Ta5SiWO14 [P21/m] was studied in ML-r²SCAN0 (remark: without LO-TO splitting), where its top zone-centre optical mode equals 952 cm⁻¹.
Fe0.67Pt0.19Zr0.08B0.06 amorphous alloy was studied in ML-r2SCAN (remark: a learned potential made the glass), where its volumetric mass density equals 9.93 g/cm³.
amorphous silicon titanium oxynitride (Si0.61Ti0.39O1.769N0.154) was studied in ML-HSE06 (remark: a learned potential made the glass), where its predicted band gap including tail states equals 3.72 eV.
GdAlH6 [R-3m] was studied in ML-r2SCAN, where its hole effective mass m_p* equals 0.64 m_0.
Ba24Zr3RuO31S [Cm] was studied in ML-r2SCAN, where its heat of formation equals -2.88 eV atom⁻¹.
CsI2PO4 [Fdd2] was studied in ML-r2SCAN, where its high-frequency dielectric constant equals 3.17.
a-Al0.63Si0.29Sr0.08O1.6 was studied in an ML model of a learned potential, where its volumetric mass density equals 2.83 g/cm³.
Within ML-HSE06 + spin-orbit coupling, the AlxGa1−xSb (x = 0.25)/HgxCd1−xSe (x = 0.375) interface, coherently strained to (001)-oriented GaSb (remark: this method failed a lab check) is found to have a conduction-band offset (Hg0.375Cd0.625Se minus Al0.25Ga0.75Sb) of -1.18 eV.
Within ML-r2SCAN, W5MnC6 [P-62m] (remark: without LO-TO splitting) is found to have a top zone-centre optical mode of 709 cm⁻¹.
crystalline ScIr/a-HfSiO4 was studied in ML-r2SCAN (remark: a learned potential made the glass), where its work per unit area to separate the interface without relaxation equals 3.09 J m⁻².
Within ML-r²SCAN+rVV10 with HSE06 band edges, Ag vacancy in Ga2Ag2SnTe4S2 [Pnma] (in the growth that favours it most) (remark: further charges may be stable) is found to have a formation energy (E_F = E_g/2) of 0.22 eV.
Within ML-HSE06 + spin-orbit coupling, the ZnxMg1−xSe (x = 0.8125)/ZnxMg1−xS (x = 0.875) interface, coherently strained to (001)-oriented ZnSe (remark: this method failed a lab check) is found to have a valence-band offset (Zn0.8125Mg0.1875Se minus Zn0.875Mg0.125S) of 0.46 eV.
Within ML-r2SCAN, TiO(SeO4) [C2/c] is found to have a κ_L (avg., isotopically pure, 300 K, r2SCAN-BTE) of 3.9 W m⁻¹ K⁻¹.
Within an ML model of a dielectric-dependent hybrid + spin-orbit coupling, β-AlYO3/β-Al0.25Ga1.75O3 on β-Ga2O3(010) (remark: this method failed a lab check) is found to have a conduction-band offset (β-Al0.25Ga1.75O3 minus β-AlYO3) of -1.94 eV.
Ca2Al3C4 [P63/mmc] was studied in ML-r2SCAN, where its bulk modulus B_0 equals 124 GPa.
F-43m AlAs(110) on P4/mbm V3B2(100) was studied in ML-r²SCAN+rVV10 (remark: this method failed a lab check), where its ideal work of separation equals 3.02 J m⁻².
a-S0.62Sn0.38 was studied in ML-r²SCAN with HSE06's shift (remark: a learned potential made the glass; this method failed a lab check), where its predicted Tauc gap equals 1.33 eV.
a-Hf0.51Al0.43Nb0.06O1.81 was studied in ML-r2SCAN (remark: a learned potential made the glass), where its static dielectric constant equals 15.2.
the La-Co-Ag compound La4CoAg2 [C2/m] was studied in ML-r2SCAN, where its predicted energy gap equals 0.00 eV.
Neutral V_Se in GaGeSe [R-3m] (Se-rich regime) was studied in ML-r²SCAN+rVV10, where its defect formation enthalpy ΔH_f equals 3.36 eV.
the Pd-Sn-Ga compound Pd3SnGa2 [P-3m1] was studied in ML-r2SCAN, where its predicted energy gap equals 0.00 eV.
The (0001) surface plane of cesium barium oxide (Cs2BaO2) [R-3m] was studied in ML-r²SCAN+D4, where its ionization energy equals 1.52 eV.
Within ML-r²SCAN+rVV10, the Co(10-10)/monolayer SnO contact is found to have an energy per unit area to separate the interface into unrelaxed slabs of 1.62 J m⁻².
Within ML-r²SCANh, thulium vanadium oxide (TmVO4) [I41/amd] is found to have a high-frequency dielectric constant of 3.88.
Within ML-r2SCAN, Be in Ni at 650 K is found to have a grain boundary segregation free energy of -0.38 eV.
IrSbTe4 [Fddd] was studied in ML-G0W0 with spin-orbit coupling, where its predicted energy gap equals 0.33 eV.
the Bi2TeO6(010)/CaF2(110) heterojunction was studied in ML-r²SCAN+rVV10 with HSE06 band edges, where its valence-band offset (Bi2TeO6 minus CaF2) equals 2.62 eV.
mercury beryllium selenide (HgBe3Se4) [I-42m] was studied in ML-r²SCAN+rVV10, where its predicted energy gap equals 2.30 eV.
Al13AsP10S3 [P3] was studied in ML-r²SCAN+rVV10, where its hole effective mass m_p* equals 1.01 m_0.
Ba2Y(CO3)2F3 [Pbcn] was studied in ML-HSE06, where its high-frequency dielectric constant equals 2.66.
Within ML-r²SCAN+rVV10, double-layer BaGeNSI(H2O) (remark: this method failed a lab check) is found to have a W_sep of 0.414 J m⁻².
Within ML-r²SCAN with hybrid band edges, a film of a-In0.7Al0.3O0.91N0.39 on GaN (remark: a learned potential made the glass; this method failed a lab check) is found to have a conduction-edge offset (In0.7Al0.3O0.91N0.39 relative to GaN) of -1.10 eV.